Surrogate-model predictions

tetragonal Hf₂Si (001) on a cubic RuAl (100) substrate by ML-estimated r2SCAN+rVV10 => work of separation (WoS) 6.8 J/m²
hexagonal Re (10-11) on a hexagonal AcCl₃ (10-10) substrate by ML-estimated r2SCAN+rVV10 (remark: this method failed a lab check: work of separation) => work of separation (WoS) 0.8 J/m²
I41/amd YSi2(001) on Fd-3m Si(111) by ML-estimated r2SCAN+rVV10 (remark: this method failed a lab check: work of separation) => work of separation (WoS) 2 J/m²
L12 VIr₃ (100) on a tetragonal TiAl₃ (001) substrate by ML-estimated r2SCAN+rVV10 => work of separation (WoS) 6.5 J/m²